Surrogate-model predictions

{"formula": "Zn(0001) coating on GaN(11−20)", "xc": "ML-predicted r2SCAN+rVV10", "remark": "this method failed its lab check", "work of separation [J/m²]": 1.31}